# Machine-learning estimates (not first-principles results)

Calculations on triclinic MgO9P2Sr2 (space group P1) with ML-r2SCAN+U yield a lattice vibrational free energy at 298 K of 55 meV per atom.
With ML-r2SCAN meta-GGA, we obtain for tetragonal ClO4YZn2 (space group P4/mmm) a lattice vibrational free energy at 298 K of 21 meV per atom.